However they are worded, all statements below give machine-learned estimates of the named method's results, not calculations or measurements. Some random noise has been added.

For Sr(111)/TaN-terminated Ta2N(-12-11) (ε-Fe2N type) with H at 0.86 monolayer coverage between film and substrate (remark: this method has passed no lab check, and failed one on pairs that react), we find the ML-estimated r2SCAN+rVV10 film-substrate work of separation (including relaxation, with the impurity remaining on the surface where it is more stable) to be 1.64 J/m².
Going by ML-estimated r2SCAN+rVV10, the film-substrate work of separation (including relaxation, with the impurity remaining on the surface where it is more stable) for a layer of NiAl(110) on a substrate of VC(001) (rock salt type) with 6.5e14 atoms/cm² of Ti sandwiched between them (remark: this method has passed no lab check, and failed one on pairs that react) should be 3.3 J/m².
At the ML-estimated r2SCAN level, the relaxed film-substrate work of separation for LaScO3(100) (orthorhombic perovskite type) coated with Al(001), with Cl at 6.6 atoms per nm² at the boundary (remark: not checked against measurements) is 1.12 J/m².
Modelling the interface between Ag(001) and Ta-terminated Ta2AlC(0001) (211 MAX type) containing 7.2e14 B atoms per square centimetre (remark: not checked against measurements) with ML-estimated r2SCAN, one finds that the work of separation after relaxation is about 2.18 J/m².
For the Sn(100)-on-CaF2(111) (fluorite type) interface carrying 3.5 F atoms per square nanometre (remark: not checked against measurements), the ML-estimated r2SCAN relaxed separation work (lower of the values for leaving the impurity on the film or on the substrate) is about 0.3 J/m².
Note on the Ag(001)/WO2(111) (tugarinovite type) interface with O at a dose of 8.2e14 cm^-2 (remark: not checked against measurements): work of separation (relaxed separated slabs minus the joined interface, per unit area, with the impurity on its preferred side) with ML-estimated r2SCAN is 0.5 J/m².
Next is the Sn(100)/Ti-terminated Ti2GaC(0001) (211 MAX type) boundary decorated with 8.2e14 atoms/cm² of N (remark: not checked against measurements), where ML-estimated r2SCAN puts the work of separation at about 0.83 J/m².
The ML-estimated r2SCAN number for the film-substrate work of separation (including relaxation, with the impurity remaining on the surface where it is more stable) of Al(001) on Al2O3(0001) (corundum structure) with C impurities at 8.2e14 cm⁻² where the two meet (remark: not checked against measurements) is 0.94 J/m².
[ML-estimated r2SCAN+rVV10] The work of separation (relaxed, with the impurity staying on whichever surface gives the lower energy) for the Os(0001)/MoN(0001) (δ-MoN type) interface with Cl at 3/4 monolayer coverage (remark: this method has passed no lab check, and failed one on pairs that react) is 1.8 J/m².
For a system consisting of the Ru(0001)-on-BaSO4(100) (baryte type) interface carrying O at 9.1 atoms per nm² (remark: not checked against measurements), the ML-estimated r2SCAN impurity-modified work of separation is 0.12 J/m².
Result for LaPO4(010) (monazite type) coated with Sb(0001), with a sheet density of 4.6e14 F atoms per cm² at the boundary (remark: not checked against measurements), ML-estimated r2SCAN level, work of separation after relaxation: 0.32 J/m².
For a layer of CuZn(110) on a substrate of Mg-terminated KMgF3(001) (cubic perovskite type) with 4.2 atoms of F per square nanometre sandwiched between them (remark: not checked against measurements), the ML-estimated r2SCAN relaxed adhesion energy (work per area to split the interface, minimized over which surface keeps the impurity) is 0.28 J/m².
For reference, the ML-estimated r2SCAN+rVV10 separation energy per unit area (after relaxation, impurity kept on the side that minimizes the energy) for Hf-terminated SrHfO3(010) (orthorhombic perovskite type) covered first with a sheet density of 1.4e15 S atoms per cm² and then with Pt(001) (remark: this method failed a lab check: a work of adhesion's change between two substrates) is 0.8 J/m².
When the Sb(0001)/Sc2O3(110) (bixbyite type) interface after the addition of 7.3e14 atoms/cm² of C (remark: this method failed a lab check: a work of adhesion's change between two substrates) is treated with ML-estimated r2SCAN+rVV10, the relaxed separation work (lower of the values for leaving the impurity on the film or on the substrate) is 0.3 J/m².
